Estimates from a network trained on simulations for known or invented materials (not calculations).

| Formula | Space group | System | Functional | Remark | Result |
|---|---|---|---|---|---|
| BiAsO3 | P21/c | - | ML-r2SCAN | - | mean linear thermal expansion at 300 K 13 ppm/K |
| Li4La2GaGe10P4Rh10 | R3m | - | ML-r²SCAN, quasi-harmonic to first order | - | mean linear thermal expansion at 300 K by r2SCAN 12 10⁻⁶/K |
| Co(0001) [P6$_{3}$/mmc] on an InGaZnO$_{4}$(11$\bar{2}$0) [R3m] substrate | - | - | ML-r²SCAN+rVV10 with HSE06 band edges | this method failed a lab check | electron barrier 0.2 eV |
| (110)-oriented O4 Sr2 W1 surface | No. 15 | from the bulk band edges | ML-HSE06 | - | ionization potential 2.7 eV |
| Mg$_{0.0625}$Cd$_{0.0625}$Zn$_{0.875}$O–In$_{0.3125}$Al$_{0.4375}$Ga$_{0.25}$N heterointerface on ZnO(0001) | - | - | ML-HSE06+SOC | this method failed a lab check | hole barrier from the first layer into the second 0.0 eV |
| O3 Pd1 Se1 | No. 11 | H in an interstitial position | ML-HSE06 | further charges may be stable | transition level above valence band (+1/0) 1.3 eV |
| Cr1 Fe2 Ga1 O6 | No. 33 | - | ML-r2SCAN | - | electronic permittivity by r2SCAN 5.6 |
| Fe | No. 194 | dilute Se solute | ML-r2SCAN | - | heat of solution from its element 0.8 eV |